Machine-learning estimates, not calculations

We ran ML-estimated HSE06 on Ni at a Hf site beside N in place of one O atom in monoclinic HfO2 (P21/c) and found that its binding energy (positive if they attract) (N_O(+4) + Ni_Hf(+1) → N_O–Ni_Hf(+5)) is 1.84 eV. When the N_i defect adjacent to substitutional Sc on the Zr site in monoclinic ZrO2 (P21/c) is calculated with ML-estimated HSE06, the binding energy for all-neutral constituents is 2.48 eV. We ran ML-predicted HSE06 on the As_O-C_i complex in beta-Ga2O3 and found that its association energy for As_O(+1) + C_i(+2) → As_O–C_i(+3) is 0.12 eV. When substitutional Re on the In site directly beside a single Sn atom replacing In in zinc-blende InP is calculated with ML-predicted HSE06, the binding energy (positive if they attract) (Re_In(+1) + Sn_In(+1) → Re_In–Sn_In(+2)) is -0.26 eV. We ran ML-HSE06 on an interstitial Na atom immediately neighbouring the Al_Si substitutional defect in 4H-SiC and found that its association energy for Al_Si(-1) + Na_i(+1) → Al_Si–Na_i(0) is 0.63 eV. We ran estimated HSE06 on Sn substituting for Al beside Ca on the Al site in wurtzite AlN and found that its charge-conserving binding energy for Ca_Al(-1) + Sn_Al(+1) → Ca_Al–Sn_Al(0) is 0.53 eV. When N on O's site next to Sr on Ti's site in anatase TiO2 (I41/amd) is calculated with ML-estimated HSE06, the binding energy (positive if they attract) (Fermi level at the host's own trapped hole's level) is -0.38 eV. We ran ML-HSE06 on one Se atom in place of a host O atom adjacent to Mg occupying one Al site in α-Al2O3 (R-3c) and found that its defect-pair binding energy for Mg_Al(-1) + Se_O(+2) → Mg_Al–Se_O(+1) is 1.35 eV. We ran ML-estimated HSE06 on interstitial C next to interstitial H in beta-Si3N4 (P63/m) and found that its binding energy when E_F lies at the valence band's top is -1.22 eV. We ran estimated HSE06 on Fe at a site normally held by Ga with H at an interstitial site as its nearest neighbour in InGaZnO4 (P2/m) (an ordered alloy) and found that its binding energy at E_F = mid-gap is 0.06 eV. We ran estimated HSE06 on the V_O-La_i pair in hexagonal La2O3 and found that its association energy for v_O(0) + La_i(+3) → v_O–La_i(+3) is 0.81 eV. We ran surrogate HSE06 on N substituting for Si next to a Cu interstitial in diamond cubic Si (Fd-3m) and found that its complex binding energy for total charge 0 is 1.51 eV. When substitutional Si on the B site directly beside substitutional Cu on the B site in cubic BAs is calculated with surrogate HSE06, the reaction energy gain for Cu_B(0) + Si_B(+1) → Cu_B–Si_B(+1) is 0.21 eV. When substitutional Y on the In site and one Fe atom in an interstitial position on neighbouring sites in c-In2O3 is calculated with surrogate HSE06, the complex binding energy for total charge +3 is 0.09 eV. When P at a site normally held by Ga in the first coordination shell of an interstitial Be atom in wurtzite GaN is calculated with estimated HSE06, the energy lowering upon pairing, P_Ga(0) + Be_i(+2) + 2 e⁻ → P_Ga–Be_i(0) is 1.6 eV. When I on As's site next to Ti on Ga's site in cubic GaAs is calculated with surrogate HSE06, the binding energy in the neutral charge state is 0.51 eV. When substitutional Ni on the Mo site paired with one Sc atom in place of a host Mo atom at nearest-neighbour distance in bulk 2H-MoS2 is calculated with estimated HSE06, the binding energy for all-neutral constituents is 0.31 eV. We ran ML-estimated HSE06 on Si at a site normally held by Zr in the first coordination shell of Re substituting for Hf in Hf0.5Zr0.5O2 in hafnia's polar orthorhombic form, with Hf and Zr in alternate (001) planes and found that its binding energy in the neutral charge state is 0.14 eV. When Cl on N's site next to interstitial C in bulk hexagonal BN is calculated with surrogate HSE06, the binding energy (positive if they attract) (Cl_N(+1) + C_i(0) → Cl_N–C_i(+1)) is 3.5 eV. When a complex of a nitrogen atom occupying a carbon site and silicon in place of one carbon atom in diamond (C) is calculated with ML-HSE06, the energy gain upon N_C(+1) + Si_C(0) → N_C–Si_C(+1) is 1.14 eV. We ran surrogate HSE06 on P on Al's site next to interstitial Li in rhombohedral perovskite LaAlO3 and found that its binding energy (positive if they attract) (P_Al(+2) + Li_i(+1) → P_Al–Li_i(+3)) is -0.11 eV. When interstitial H next to interstitial K in alpha-quartz SiO2 is calculated with surrogate HSE06, the charge-conserving binding energy for H_i(-1) + K_i(-1) → H_i–K_i(-2) is -0.38 eV. We ran surrogate HSE06 on Zn at a site normally held by Ge as a nearest neighbour of Mg substituting for Ge in rutile GeO2 and found that its stabilization energy of the pair in Mg_Ge(0) + Zn_Ge(+1) → Mg_Ge–Zn_Ge(+1) is 1.06 eV. We ran surrogate HSE06 on a nearest-neighbor pair of F in place of one Ge atom and Bi at a Ge site in diamond-cubic Ge and found that its binding energy of the +1 complex is 1.2 eV.